A fitted model's guesses for materials that may not exist.

compound & symmetry & system & method & remark & result \\
\hline
Mg$_8$Sn$_2$Al & Immm & - & ML-r2SCAN meta-GGA & - & formation energy -0.06 eV/atom \\
Sc3Pd4In & Fdd2 & - & ML-r2SCAN meta-GGA & - & bulk elastic modulus 120 GPa \\
K$_4$Cr$_3$Cd$_3$HgF$_{18}$ & R$\bar{3}$ & - & ML-r²SCAN+rVV10 & - & formation energy -2.77 eV/atom \\
Os(0001)/Ta$_2$O$_5$(111) stack & - & - & ML-r²SCAN+rVV10 with HSE06 band edges & - & n-SBH 1.37 eV \\
Al$_2$SiS & I$\bar{4}$2d & sulfur on the silicon site & ML-HSE06 hybrid DFT & further charges may be stable & E(+/0) - E$_{VBM}$ 1.67 eV \\
Cu$_2$S & P4$_3$2$_1$2 & zinc atom occupying a copper lattice site & ML-HSE06 hybrid DFT & further charges may be stable & E(+/0) - E$_{VBM}$ 1.68 eV \\
ScTiCr$_2$SbF$_{12}$ & P$\bar{1}$ & - & ML-HSE06 hybrid DFT & - & predicted E$_{gap}$ 2.62 eV \\
Ta$_3$Lu/amorphous Al$_2$O$_3$ interface & - & - & ML-r2SCAN meta-GGA & a learned potential made the glass; this method failed a lab check & effective metal work function 3.52 eV \\